compound; symmetry; functional; interband ε_2 at 3 eV
Ba₂CuAu₄Ga₃; P-4m2, no. 115; ML-r²SCAN; 6.6
Ba₂Au₆BAl; C2/m, no. 12; ML-r²SCAN; 7.2
Cr₄B₃; Pnma, no. 62; ML-r²SCAN; 19
La₃Sc₇Sb₄; C2/m, no. 12; ML-r²SCAN; 10
YbCoSi; Pnma; ML-r²SCAN; 11
PtGa₃Al₂; P4/mmm, no. 123; ML-r²SCAN; 19
Li3Au3Sn2; P-4m2; ML-r²SCAN; 9
Ce₂Ir₃ZnP₄; P-4m2, no. 115; ML-r²SCAN; 13
Ca₄Mg₂Ag₃Rh₃N₃; P3m1, no. 156; ML-r²SCAN; 6.0
Rb₃Ba₈IrPt₂; Amm2, no. 38; ML-r²SCAN; 4.5
Y₂PtGa; P4/mmm, no. 123; ML-r²SCAN; 10
MnV₂; P6₃/mmc, no. 194; ML-r²SCAN; 23
TaS₅; P2₁/m, no. 11; ML-r²SCAN+rVV10; 5.1
Ni4Al3Si; P-3m1; ML-r²SCAN; 11
LaCo₄Sn₁₂; Im-3, no. 204; ML-r²SCAN; 23
Ba2Mg3AlSn4; F-43m; ML-r²SCAN; 19
Ta2Ni5Ir28Rh6; Fm-3m; ML-r²SCAN; 19
Ta₂Co₄Ag₄Pt; Pmm2, no. 25; ML-r²SCAN; 17
LaZnPb; P6₃/mmc, no. 194; ML-r²SCAN; 16
Ba₂PdGa₇; P4mm, no. 99; ML-r²SCAN; 14
Rh₂Se; I4/mmm, no. 139; ML-r²SCAN; 15
SrPdYAl₂; Cmmm, no. 65; ML-r²SCAN; 7.7
Al₅Cr₂CoPt; C2/c, no. 15; ML-r²SCAN; 16
NdS₂Se; Cmcm, no. 63; ML-r²SCAN+rVV10; 2.3
BaLa5Zn4Ga; P63/m; ML-r²SCAN; 8
Mn25Mo7Se47S; Fmm2; ML-r²SCAN; 9
LaPd₁₄In; P4/mmm, no. 123; ML-r²SCAN; 12
Ca2Au3Zn; Cm; ML-r²SCAN; 7.0
Mn2RhW3; Fmmm; ML-r²SCAN; 23
Al₂PdN; Amm2, no. 38; ML-r²SCAN; 7.0
LaPd₂Zn₃; C2/m, no. 12; ML-r²SCAN; 9
Y₂PtMg₃In₄; P-4m2, no. 115; ML-r²SCAN; 14